formula	space group	system	theory	result
(001)-oriented trirutile magnesium tantalate surface	-	from the bulk band edges	ML-HSE06	ionisation energy 6.85 eV
(311)-oriented Y₃Pt₅Au₂ surface	P4/mbm	-	an ML model of the study of adsorption in HSE06 (starting from r2SCAN's structures)	HSE06 adsorption energy of CO -1.65 eV